Estimates for ideal, clean interfaces

Within ML-estimated r2SCAN+rVV10, a PbS(100)/K2Te(111) junction is found to have a work of separation of 0.29 J/m².